Estimated by a model fitted to DFT

We ran estimated r2SCAN+rVV10 on rutile-type RuO2 (101) with a rhombohedral Bi (01-15) overlayer and found that its work of interfacial separation is 0.89 J m⁻².
We ran estimated r2SCAN+rVV10 on Imm2 Cu2GeTe3(101) on R-3m Ba3Nb2O8(0001) (remark: this method failed a lab check: work of separation) and found that its work of interfacial separation is 0.38 J m⁻².